formula	symmetry	system	method	remark	result
Si (110) covered by Zr3In, with interfacial Ag	-	-	ML-r2SCAN with HSE06 band edges	this method failed a lab check	Schottky barrier to the conduction band 0.34 eV
melt-quenched amorphous (Al0.83Sc0.17)2O3	-	-	ML-r2SCAN	a learned potential made the glass	formation energy per atom -3.21 eV/atom
ordered ZnSe0.75S0.25	R3m	Au dopant on a Zn site (Au_Zn), at the allowed chemical potentials that minimize its formation energy	ML-r2SCAN with HSE06 band edges	further charges may be stable	defect formation energy E^f for a mid-gap Fermi level 0.66 eV
melt-quenched amorphous Si26.6Al7.4Y1.4O60.7N3.9	-	-	ML-r2SCAN	a learned potential made the glass	formation energy per atom -2.84 eV/atom
Sr3Ca3P2O3	P21/m	-	ML-r2SCAN+U+rVV10	-	bulk modulus K 63 GPa
La3Ti2Hf5N10	R3m	-	ML-r2SCAN	-	modulus of elasticity in shear 142 GPa
KCu2Te2(100) surface	I4/mmm	-	ML-vdW-DF3-opt2	-	surface energy γ 0.31 J/m^2
CaAgRhF6	P42nm	-	ML-r2SCAN0	-	static dielectric constant κ 5.50
Ba3ZrO5	I4/mcm	-	ML-HSE06	-	ε_inf 3.64
BiNiO3	P-1	-	ML-HSE06, on the structure from r2SCAN+U	-	ε_inf 6.56
ordered Mg0.25Zn0.75O(103) surface	I4/mmm	from the bulk band edges	ML-r2SCAN	-	ionization potential (IP) 5.00 eV
melt-quenched amorphous (Te0.88Ge0.12)O2	-	-	ML-r2SCAN	a learned potential made the glass	static dielectric constant 20.9
BaPuBr6	R-3	-	ML-HSE06	-	estimated bandgap 2.05 eV
Mg	Pm-3n	dilute Ga solute	ML-r2SCAN	-	enthalpy of dissolution of the solute from its elemental form -0.34 eV
AlSb (001) covered by Y5Sn3	-	-	ML-r2SCAN with HSE06 band edges	this method failed a lab check	Schottky barrier to the conduction band 0.65 eV
ReLa/amorphous ZrO2 gate stack	-	-	ML-r2SCAN	a learned potential made the glass; this method failed a lab check	effective work function of the metal on the dielectric 3.54 eV